Na3Nb3Ga2OsO15 in P21/c; ML-r²SCAN; predicted band gap: 0.35 eV
Be3ZrO5 in P21; ML-r²SCAN; predicted band gap: 4.40 eV
Sr3SnSi in Cmmm, orthorhombic; ML-r2SCAN+rVV10; predicted band gap: 0.00 eV
RbK(OH)Br in P21/m, monoclinic; ML-r2SCAN+rVV10; predicted band gap: 4.14 eV
CaGaSiN3 in Cc, monoclinic; ML-TASK; predicted band gap: 4.70 eV
La9Sc7GeSb14Te29 in P3m1, trigonal; ML-r2SCAN+rVV10; predicted band gap: 0.23 eV
LiAl3C2Se in Pnma, orthorhombic; ML-TASK; predicted band gap: 2.61 eV
Sr3Al8Zn18Fe in P4/mmm, tetragonal; ML-r²SCAN; predicted band gap: 0.00 eV
V3Fe3Sn4 in P-1, triclinic; ML-r²SCAN; predicted band gap: 0.00 eV
Sr5V2Ga7PtAu4 in P3m1; ML-r²SCAN; predicted band gap: 0.00 eV
YLuO3 in I-4, tetragonal; ML-r²SCAN; predicted band gap: 4.34 eV
SrScCrO6 in P312, trigonal; ML-r2SCAN+U; predicted band gap: 0.45 eV